Rough figures, taken from calculations and perturbed at random.

For rhombohedral KLaS2(0001) covered by hexagonal WSe2(0001), approximate r²SCAN+rVV10 with HSE06 band edges gives the CBO (WSe2 relative to KLaS2) as -2.3 eV.
Question: For N incorporated on the O sublattice next to N incorporated on the O sublattice in α-Al2O3 (remark: N_O–N_O(+4) may not be converged; the host may rearrange around N_O–N_O(+3); the host may rearrange around N_O–N_O(+4)), what is the transition level (4+/3+) below E_c in approximate HSE? Answer: about 7.53 eV.
Note that the approximate HSE metastable double donor level (2+/+) below E_c for As incorporated on the Ge sublattice next to an O-site vacancy in rutile GeO2 is 2.34 eV.
For Ca on Zr's site next to N on O's site in monoclinic ZrO2 (P21/c) (remark: Ca_Zr–N_O(-1) has rearranged away from the named sites; the host may rearrange around Ca_Zr–N_O(-1)), the approximate HSE metastable double acceptor level (-/2-) above E_v is 3.2 eV.
If approximate HSE is used for S on As's site next to interstitial H in CuAu-I ordered InGaAs2 (P-4m2, an ordered alloy), the resulting transition level (2+/0) below E_c is 0.36 eV.
[approximate HSE] The E_b (positive if bound) for Si_Hf× + Si_Hf× → (Si_Hf-Si_Hf)× for a Si-on-Hf antisite defect next to a Si-on-Hf antisite defect in tetragonal Hf1 O4 Si1 (#141) is 0.97 eV.
Note on vacancy-assisted diffusion of substitutional Ni on Zn sites in wurtzite ZnO (-2 charge state, unpaired electrons: 2): highest saddle-point energy for solute jumps with approximate HSE is about 0.80 eV.
If approximate r²SCAN is used for Br migration by the interstitial mechanism in ZrSiO4 (I41/amd, zircon-type, charge +1), the resulting upper limit of the migration energy for three-dimensional diffusion is about 1.02 eV.
In the case of a substitutional Zn atom next to a C interstitial defect in diamond cubic Si (remark: Zn_Si–C_i(0) can rearrange into a lower defect; Zn_Si–C_i(0) has rearranged away from the named sites; the host may rearrange around Zn_Si–C_i(0); Zn_Si–C_i can rearrange into a lower defect), the E_b (positive if bound) for neutral defects from approximate HSE is about 1.50 eV.
The approximate PBE0 result for the double donor level (2+/+) above E_v of Mg incorporated on the Al sublattice in rhombohedral LaAlO3 (#167) is about 0.8 eV.
Going by approximate r²SCAN, the upper-bound estimate of the (1 0 0) in-plane migration energy barrier for diffusion of interstitial Na in θ-Al2O3 (+1 charge state) should be 1.9 eV.
For the Ir host with O solute at T = 800 K, the approximate r²SCAN free energy of grain boundary segregation is about -1.35 eV.
The predicted triple donor level (3+/2+) above E_v for S incorporated on the O sublattice next to Zr incorporated on the Si sublattice in quartz (SiO2) (#154) (remark: S_O–Zr_Si(+3) may not be converged; the host may rearrange around S_O–Zr_Si(+2)), using approximate PBE0, is about 0.8 eV.
If you need the [0 0 1] migration barrier for Ge migration by the interstitial mechanism in TiO2 (P42/mnm, rutile, charge +4) (remark: The test that the top is a first-order saddle didn't settle), approximate r²SCAN gives about 0.01 eV.
